Surrogate-model predictions

CdTe, phosphorus interstitial migration, singly positive by ML-estimated HSE06 => migration barrier 0.65 eV